# Predictions of a model fitted to DFT for known or invented materials (not first-principles results)

We ran ML-DFT-r2SCAN on the (111) surface plane of TaNb₁₁Ge₁₁P₆Ir₃ (Fm3̄m) and found that its work function is 4.63 eV.
When the (02-21) surface of Bi4S3 (R-3m) is calculated with ML-r2SCAN+D4, the work function is 4.20 eV.
When the (110) surface of Ti2VSb (P4/mmm) is calculated with ML-DFT-r2SCAN, the work function is 4.21 eV.
When the (103) surface plane of Nb₂MoZn₆ (I4/mmm) is calculated with ML-DFT-r2SCAN, the work function is 4.31 eV.